Compound & Space group & Method & Static dielectric constant \\
\hline
Lu4Zn3O9 & Pnma & ML-r2SCAN0 & 12.2 \\